# Neural-network predictions for materials that may not exist (not first-principles results)

intermetallic Y2PdAuIn4 [#38]; ML-r2SCAN meta-GGA; daylight through a 10 nm film: 22 %
zinc tin antimonide ZnSnSb2 [#160]; ML-r²SCAN+rVV10; daylight through a 10 nm film: 36 %
ScZn3Si8Rh12 [#2]; ML-r2SCAN meta-GGA; daylight through a 10 nm film: 25 %
intermetallic Ti4NbV3 [#47]; ML-r2SCAN meta-GGA; daylight through a 10 nm film: 25 %